Machine-learning estimates, not calculations

We ran ML-HSE06 on the 1NN complex of Si on the O sublattice with the As-on-O substitution in β-Ga2O3 and found that its fixed-charge binding energy (q = +5) is -0.08 eV.

When a complex of Be on the Hf sublattice and interstitial Cr at nearest-neighbour separation in monoclinic HfO2 [P21/c] is calculated with ML-predicted HSE06 (remark: shallow levels aren't counted), the ε(-2/-3) − E_V is 5.6 eV.

When a carbon-on-oxygen substitution adjacent to interstitial vanadium in α-Al2O3 [#167] is calculated with ML-hybrid DFT (HSE06), the complex binding energy for C_O^2- + vanadium_i^+ -> (C_O–vanadium_i)^- (energy released on pairing) is 2.51 eV.

We ran ML-HSE06 on the F_i-N_i complex in wurtzite GaN [P63mc] and found that its binding energy with the Fermi level at the valence band's top is 1.34 eV.

We ran ML-predicted HSE06 on a complex of an extra, interstitial F atom and a Li interstitial in α-quartz SiO2 and found that its binding energy (positive if they attract) (F_i(-1) + Li_i(+1) → F_i–Li_i(0)) is 1.49 eV.

When As on Si moving with a neighbouring V_Si in charge state -1 in SiC (4H) is calculated with ML-r2SCAN, the rate-limiting migration barrier is 3.92 eV.